Rough figures, taken from calculations and perturbed at random.

Q: What is the approximate HSE06 + SOC electron barrier from the first layer into the second for the interface of AlxGa1−xSb (x = 0.75) with Zn0.9375Mg0.0625Se0.1875Te0.8125 grown on GaSb(110) (remark: this method failed a lab check: barrier for electrons)? A: -0.01 eV.
According to approximate HSE, the binding energy (positive if they attract) (Fermi level at mid-gap) for the As–vacancy complex (As_Ge–V_Ge) in argutite (germanium(IV) oxide) (remark: As_Ge–v_Ge can rearrange into a lower defect; v_Ge can rearrange into a lower defect) equals 1.8 eV.
The approximate r2SCAN+rVV10 with HSE06 band edges prediction for the hole barrier of a film of rhombohedral antimony (0001) on orthorhombic thallium fluoride (100) (remark: this method failed a lab check: a barrier's change between two metals on one substrate) is about 1.6 eV.
Result for migration of the Cu_Zn–V_Zn pair in zinc-blende ZnS (F-43m, q = -2, unpaired electrons: 1), approximate r²SCAN level, top of the highest hop in which the guest moves: about 0.30 eV.
For the lowest energy found relative to the nearest pair (charge 0, 4.16 Å apart) for the N–Ta complex (N_O–Ta_Hf) in HfO2 (hafnium(IV) oxide) (Pca21), the approximate r²SCAN value is 0.52 eV.
According to approximate HSE06 + SOC, the segregation energy from the bulk for In for Ge in plane 1 (site 3, with 1 Ti, 2 Ge and 1 Si as neighbours) at a contact of amorphous Ti0.33(Si,Ge)0.67 on Si0.5Ge0.5, sample 2 equals -1.1 eV.
This section concerns the B–B complex (B_Be–B_Be) in alpha-beryllium monoxide, whose metastable transition level above valence band (+1/0) in approximate r²SCAN is 4.74 eV.
Question: For a PbFI/lead iodide van der Waals heterostructure (remark: this method failed a lab check: barrier for holes), what is the hole barrier from the lower sheet into the upper in approximate r2SCAN+rVV10 with HSE06 band edges? Answer: about -0.21 eV.
Result for the germanium (111)–tungsten carbide interface (remark: this method failed its lab check), approximate r2SCAN with HSE06 band edges level, electron barrier: 0.3 eV.
The approximate r2SCAN+rVV10 with HSE06 band edges functional places the valence offset (film less substrate) for cubic CsHgF3 (110)/chalcopyrite silver gallium telluride (101) at about -1.9 eV.
Approximate r²SCAN | Te in Al at 450 K | segregation energy at the deepest site | -1.1 eV
For thallium in palladium at 400 K, approximate r²SCAN gives the segregation energy at the deepest site as about -0.42 eV.
For a system consisting of the interface of Si on Si0.75Ge0.25(001) (remark: the alloy is an ordered stand-in), the approximate HSE conduction band offset (Si less Si0.75Ge0.25) is about -0.09 eV.
The migration barrier (along [0 0 1]) obtained with approximate r²SCAN for Ta migration by the vacancy mechanism in SnO2 (P42/mnm, rutile, on Sn's site, paired with a vacancy of Sn, charge -3) is 3.88 eV.
The approximate r²SCAN functional places the free energy of segregation to grain boundaries for cobalt in tantalum at 750 K at about -1.16 eV.
Going by approximate r²SCAN, the segregation energy (from the interior of AlN) for Fe in place of Al or Ga at the interface of AlN on GaN(0001) (2.85×10¹⁴ per cm²) should be about -0.04 eV.
